triclinic Ti(NH₃)F₄ (P1̄, no. 2) / ML-r²SCAN+rVV10 / elastic modulus c11 54 GPa
monoclinic La₄YAsSe₂ (P2/m, no. 10) / ML-r²SCAN+rVV10 / elastic modulus c11 101 GPa
monoclinic Cs₂H₆TeO₆Br₂ (P2₁/c, no. 14) / ML-r2SCAN meta-GGA / elastic modulus c11 28 GPa
monoclinic Cs₂Ca₃(SO₄)₄ (P2₁/c, no. 14) / ML-r2SCAN meta-GGA / elastic modulus c11 65 GPa
orthorhombic Ag₂HgSiTe₂O₂ (Fmm2, no. 42) / ML-r²SCAN+rVV10 and r²SCAN / elastic modulus c11 81 GPa
hexagonal CaCu₆GeP₃ (P6̄m2, no. 187) / ML-r2SCAN meta-GGA / elastic modulus c11 180 GPa
orthorhombic SrNiAl₂ (Pna2₁, no. 33) / ML-r2SCAN meta-GGA / elastic modulus c11 117 GPa
monoclinic Ba₇IrPt₄ (Cm, no. 8) / ML-r2SCAN meta-GGA / elastic modulus c11 49 GPa
rhombohedral Mg₇Zn₃CoCu₇Bi₇Se₂₅ (R3m, no. 160) / ML-r2SCAN meta-GGA / elastic modulus c11 88 GPa
trigonal Y₄Te₂Se₃ (P3̄m1, no. 164) / ML-r²SCAN+rVV10 / elastic modulus c11 90 GPa
orthorhombic Mg₂WC₃ (Cmc2₁, no. 36) / ML-r2SCAN meta-GGA / elastic modulus c11 258 GPa
rhombohedral InCrF₆ (R3̄, no. 148) / ML-r²SCAN+U / elastic modulus c11 62 GPa
tetragonal IrCu₂Zn (P4/mmm, no. 123) / ML-r2SCAN meta-GGA / elastic modulus c11 245 GPa
monoclinic Sc₂TiNbMoIn (Pm, no. 6) / ML-r2SCAN meta-GGA / elastic modulus c11 165 GPa
rhombohedral Y₃TiS₆ (R3, no. 146) / ML-r2SCAN meta-GGA / elastic modulus c11 117 GPa
hexagonal Ag₁₀NiCd₃ (P6₃/mmc, no. 194) / ML-r2SCAN meta-GGA / elastic modulus c11 143 GPa
orthorhombic CaTi₈O₁₇ (Cmc2₁, no. 36) / ML-r2SCAN meta-GGA / elastic modulus c11 248 GPa
tetragonal W₄CrSi₃ (I4/mcm, no. 140) / ML-r2SCAN meta-GGA / elastic modulus c11 468 GPa
TaSbO4 (I41md) / ML-PBEsol+U / elastic modulus c11 299 GPa
tetragonal Ra₂Ca₂SbAsO (I4mm, no. 107) / ML-r²SCAN+rVV10 / elastic modulus c11 93 GPa
Mg8Ga2Al (Immm) / ML-r2SCAN meta-GGA / elastic modulus c11 76 GPa
tetragonal ZrWO₄ (I4₁/amd, no. 141) / ML-r²SCAN+U / elastic modulus c11 573 GPa
monoclinic CaMg(PO₄)F (C2/c, no. 15) / ML-r2SCAN meta-GGA / elastic modulus c11 178 GPa
cubic Ba₃Ca₃In₃Ag₄Pt₃ (F4̄3m, no. 216) / ML-r2SCAN meta-GGA / elastic modulus c11 70 GPa
hexagonal Co₄Ni₃ (P6₃/m, no. 176) / ML-r2SCAN meta-GGA / elastic modulus c11 387 GPa
tetragonal AcCuGeN (P4/nmm, no. 129) / ML-r2SCAN meta-GGA / elastic modulus c11 179 GPa
rhombohedral BaCa₆O(PO₄)₄ (R3̄m, no. 166) / ML-r2SCAN meta-GGA / elastic modulus c11 161 GPa
monoclinic Y₄H₁₂F₁₀N₂Th₂ (P2₁/c, no. 14) / ML-r²SCAN+rVV10 / elastic modulus c11 116 GPa
rhombohedral K₂NaTi₄RuO₁₁ (R3̄m, no. 166) / ML-r²SCAN+U / elastic modulus c11 257 GPa
tetragonal MnFe₄Rh₈Sn₃ (P4̄m2, no. 115) / ML-r2SCAN meta-GGA / elastic modulus c11 315 GPa
monoclinic Tl₄SiTe₄ (Cc, no. 9) / ML-r²SCAN+rVV10 / elastic modulus c11 32 GPa
monoclinic GeVO(AsO₄) (P2₁/c, no. 14) / ML-r²SCAN+U / elastic modulus c11 112 GPa